| formula | symmetry | case | theory | remark | result |
|---|---|---|---|---|---|
| KNdTe2(0001) with a RuO2(100) overlayer | - | - | ML-r²SCAN+rVV10 with HSE06 band edges | this method failed a lab check; 4f levels left out | electron injection barrier 1.88 eV |
| interface of AgTaO3 with BaGe0.75Ti0.25O3, pseudomorphic on NdScO3(001) | - | - | an ML model of a dielectric-dependent hybrid with spin–orbit coupling | this method failed a lab check | CBO (BaTi0.25Ge0.75O3 − AgTaO3) -0.55 eV |
| AgLiTe | P4/nmm | lithium vacancy diffusion, ion charge: 1, path: the easiest | ML-r²SCAN+rVV10 on a learned potential's paths | - | migration energy barrier 0.34 eV |
| hafnia | Pbca | indium at the oxygen position | ML-HSE | further charges may be stable | (0/-1) acceptor level above the valence band 4.29 eV |
| LiBaSr2Sc2GaAs2O5 | Cmme | - | ML-r²SCAN | - | predicted band gap 1.35 eV |
| VCr2FeRh14W4 | P2/m | - | ML-r²SCAN | - | resistivity ρ at 300 K 34.2 micro-ohm cm |
| CsMnGe2O6 | C2/c | (110) slab, from the bulk band edges | ML-r²SCAN+U | - | ionisation energy 5.24 eV |
| Ba3Ga2(HVO3)6 | C222 | - | ML-r²SCAN | - | electron effective mass 9.5 m_e |
| Ce(TaO4)F | Pnma | - | ML-HSE | - | predicted band gap 3.42 eV |
| ZnGeTe6Mo4Se5 | P-1 | - | ML-r²SCAN | - | r2SCAN-calculated ε_inf 13.6 |
| (Hf0.92Zr0.08)O2 glass | - | - | ML-r²SCAN+rVV10 | a learned potential made the glass | E 151 GPa |
| In0.9375Al0.0625As/In0.1875Al0.0625Ga0.75Sb on InP(001) | - | - | ML-HSE06 with spin–orbit coupling | this method failed a lab check | VBO (In0.9375Al0.0625As − In0.1875Al0.0625Ga0.75Sb) -0.81 eV |